Properties predicted by machine learning for materials that may not exist (not calculations).

compound & theory & result \\
\hline
monoclinic CuAl (001) covered by orthorhombic Ag$_3$Sn (001), fit 2 & ML-r²SCAN+rVV10 & work function difference (Ag$_3$Sn minus CuAl) 0.02 eV \\
P4/nmm ZrS(001) on Fm-3m Cu(110), fit 2 & ML-r²SCAN+rVV10 & work function difference (ZrS minus Cu) -1.17 eV \\
Pm-3m TmAu(111) on Fm-3m CoSi2(111) & ML-r²SCAN+rVV10 & work function difference (TmAu minus CoSi$_2$) -2.05 eV \\
R-3m PtCoO2(0001) on Cmcm CaAg(010) & ML-r²SCAN+rVV10 & work function difference (PtCoO$_2$ minus CaAg) 2.85 eV \\
cubic Au (110) covered by cubic Pd$_3$Sn (110) & ML-r²SCAN+rVV10 & work function difference (Pd$_3$Sn minus Au) -0.70 eV \\
hexagonal Sm (0001) covered by orthorhombic ZrSi$_2$ (021) & ML-r²SCAN+rVV10 & work function difference (ZrSi$_2$ minus Sm) 1.60 eV \\
hexagonal V$_2$AlC (10-10) covered by orthorhombic Cr$_3$C$_2$ (001) & ML-r²SCAN+rVV10 & work function difference (Cr$_3$C$_2$ minus V$_2$AlC) 0.47 eV \\
hexagonal LaZn$_5$ (0001) covered by cubic TiRu (110), fit 2 & ML-r²SCAN+rVV10 & work function difference (TiRu minus LaZn$_5$) -0.16 eV \\
tetragonal V$_3$S (110) covered by rhombohedral Bi (0001) & ML-r²SCAN+rVV10 & work function difference (Bi minus V$_3$S) 0.51 eV \\
hexagonal Ti (10-10) covered by trigonal Ta$_2$C (0001) & ML-r²SCAN+rVV10 & work function difference (Ta$_2$C minus Ti) 1.10 eV \\
hexagonal Tl (10-10) covered by cubic LaMg$_3$ (111) & ML-r²SCAN+rVV10 & work function difference (LaMg$_3$ minus Tl) -0.56 eV \\
hexagonal Pt$_2$Ge (10-11) covered by hexagonal Ti$_2$GaC (0001), fit 2 & ML-r²SCAN+rVV10 & work function difference (Ti$_2$GaC minus Pt$_2$Ge) -0.33 eV \\
hexagonal WN (10-10) covered by cubic VIr$_3$ (100) & ML-r²SCAN+rVV10 & work function difference (VIr$_3$ minus WN) 0.09 eV \\
TiSi$_2$ (111) [Fddd] covered by cubic Al (100) & ML-r²SCAN+rVV10 & work function difference (Al minus TiSi$_2$) -0.24 eV \\
cubic NiAl (110) covered by monoclinic Pt$_3$Si (11-1) & ML-r²SCAN+rVV10 & work function difference (Pt$_3$Si minus NiAl) 0.45 eV \\
rhombohedral PdCoO$_2$ (0001) covered by hexagonal Ti (0001) & ML-r²SCAN+rVV10 & work function difference (Ti minus PdCoO$_2$) -0.12 eV \\
hexagonal YSi$_2$ (10-10) covered by hexagonal Cr$_2$AlC (0001) & ML-r²SCAN+rVV10 & work function difference (Cr$_2$AlC minus YSi$_2$) 0.17 eV \\
Fd-3m Fe3O4(100) on Pa-3 CuS2(100) & ML-r²SCAN+rVV10 & work function difference (Fe$_3$O$_4$ minus CuS$_2$) -1.15 eV \\
cubic SrMg (100) covered by cubic LaPt$_2$ (110) & ML-r²SCAN+rVV10 & work function difference (LaPt$_2$ minus SrMg) 0.09 eV \\
P63/mmc Ti2InN(0001) on P63/mmc V2AlC(0001) & ML-r²SCAN+rVV10 & work function difference (Ti$_2$InN minus V$_2$AlC) -0.08 eV \\
Fd-3m YPt2(100) on P-3m1 Ta2C(0001), fit 3 & ML-r²SCAN+rVV10 & work function difference (YPt$_2$ minus Ta$_2$C) -0.53 eV \\
R-3m PdCoO2(0001) on Pm-3m VIr3(100) & ML-r²SCAN+rVV10 & work function difference (PdCoO$_2$ minus VIr$_3$) -0.61 eV \\
hexagonal CuS (0001) covered by cubic Na (110), fit 2 & ML-r²SCAN+rVV10 & work function difference (Na minus CuS) -1.24 eV \\
P-6m2 TaN(10-10) on Pm-3m ThRh3(110), fit 3 & ML-r²SCAN+rVV10 & work function difference (TaN minus ThRh$_3$) 1.35 eV \\